Approximate values from a learned model for known or invented materials (not first-principles results)

ML-r2SCAN meta-GGA gives Ga4 Li3 P1 Se12 Sr2 (Pmn21) a largest effective transverse piezoelectric coefficient of a clamped film of 0.37 C/m2.
ML-r2SCAN+rVV10 and r2SCAN gives SrAg2SiSe3S (P1) a largest effective transverse piezoelectric coefficient of a clamped film of 0.37 C/m2.
ML-r2SCAN meta-GGA gives MgV4Se8 (F-43m) a largest effective transverse piezoelectric coefficient of a clamped film of 0.165 C/m2.
ML-r2SCAN+rVV10 and r2SCAN predicts that ordered AgAlSe1.5S0.5 (C2) has a largest effective transverse piezoelectric coefficient of a clamped film of 0.38 C/m2.
ML-r2SCAN meta-GGA gives Nb2 Ni1 O7 (P21) a largest effective transverse piezoelectric coefficient of a clamped film of 1.57 C/m2.
ML-r2SCAN meta-GGA predicts that Cd1 Cu2 Ge1 S4 (Pmn21) has a largest effective transverse piezoelectric coefficient of a clamped film of 0.304 C/m2.
ML-r2SCAN+rVV10 and r2SCAN gives Hg1 S4 Sn1 Tl2 (I-42m) a largest effective transverse piezoelectric coefficient of a clamped film of 0.49 C/m2.
ML-r2SCAN meta-GGA gives Bi1 Ca1 La1 O6 Sr1 (Pc) a largest effective transverse piezoelectric coefficient of a clamped film of 0.280 C/m2.
ML-r2SCAN meta-GGA predicts that O4 Pb1 Ti1 (I41md) has a largest effective transverse piezoelectric coefficient of a clamped film of 0.49 C/m2.
ML-r2SCAN meta-GGA gives Ca7 Cl2 H12 (P-6) a largest effective transverse piezoelectric coefficient of a clamped film of 0.209 C/m2.
ML-r2SCAN meta-GGA predicts that H4 N2 O2 P1 Rb1 (P43212) has a largest effective transverse piezoelectric coefficient of a clamped film of 0.0337 C/m2.
ML-r2SCAN+rVV10 and r2SCAN predicts that Sn1 Te4 Tl2 Zn1 (I-42m) has a largest effective transverse piezoelectric coefficient of a clamped film of 0.273 C/m2.
ML-r2SCAN meta-GGA gives La5 O24 Y11 (P1) a largest effective transverse piezoelectric coefficient of a clamped film of 0.079 C/m2.
ML-r2SCAN meta-GGA gives ordered Zn0.5Cd0.5Se0.875S0.125 (F-43m) a largest effective transverse piezoelectric coefficient of a clamped film of 0.095 C/m2.
ML-r2SCAN and PBEsol+U predicts that O1 Se6 Y4 Zn1 (P63mc) has a largest effective transverse piezoelectric coefficient of a clamped film of 0.315 C/m2.
ML-r2SCAN meta-GGA gives F1 Mn1 N1 Sr1 (R3m) a largest effective transverse piezoelectric coefficient of a clamped film of 0.59 C/m2.